Predictions of a model fitted to DFT for real and hypothetical materials.

Calculations on GeO$_{2}$(10-10) [P3$_{1}$21] with a CdF$_{2}$(111) [Fm-3m] overlayer with ML-r2SCAN+rVV10 (remark: this method failed a lab check) yield a W$_{sep}$ of 1.61 J/m^2.